Estimated by a model fitted to DFT

Crystal & Theory & Remark & Work of separation [J/m²] \\
\hline
HfGe$_{2}$(010) [Cmcm]/PtAs$_{2}$(100) [Pa$\bar{3}$] interface & ML-r2SCAN+rVV10 & this method failed a lab check: work of separation & 2.33 \\
LaPt$_{2}$(111) [Fd$\bar{3}$m]/ZnAl$_{2}$O$_{4}$(111) [Fd$\bar{3}$m] interface & ML-r2SCAN+rVV10 & this method failed a lab check: work of separation & 3.87 \\
Pd$_{2}$Ge(10$\bar{1}$0) [P$\bar{6}$2m]/CuBSe$_{2}$(101) [I$\bar{4}$2d] interface & ML-r2SCAN+rVV10 & this method failed a lab check: work of separation & 1.64 \\
HoMg(100) [Pm$\bar{3}$m]/Dy(0001) [P6$_{3}$/mmc] interface & ML-r2SCAN+rVV10 & - & 2.06 \\
Zr(0001) on top of LaPO$_{4}$(010) & ML-r2SCAN+rVV10 & this method failed a lab check: a work of adhesion's change between two substrates & 1.06 \\
P-6m2 TaN(10-10) on Fd-3m LiZn(100) & ML-r2SCAN+rVV10 & - & 1.56 \\
HoTl(110) [Pm$\bar{3}$m]/RuO$_{2}$(110) [P4$_{2}$/mnm] interface & ML-r2SCAN+rVV10 & - & 3.99 \\
TiTc(111) [Pm$\bar{3}$m]/B(10$\bar{1}$1) [R$\bar{3}$m] interface & ML-r2SCAN+rVV10 & this method failed a lab check: work of separation & 4.46 \\
Ca(001) on top of Al-terminated V$_{2}$AlC(0001) & ML-r2SCAN+rVV10 & this method has passed no lab check, and failed one on pairs that react & 1.64 \\
Mo$_{2}$B(211) [I4/mcm]/Ho(0001) [P6$_{3}$/mmc] interface & ML-r2SCAN+rVV10 & - & 3.66 \\
Mg(0001) [P6$_{3}$/mmc]/YZn(111) [Pm$\bar{3}$m] interface & ML-r2SCAN+rVV10 & - & 1.82 \\
Li(111) [Im$\bar{3}$m]/BaF$_{2}$(111) [Fm$\bar{3}$m] interface & ML-r2SCAN+rVV10 & this method failed a lab check: work of separation & 0.7 \\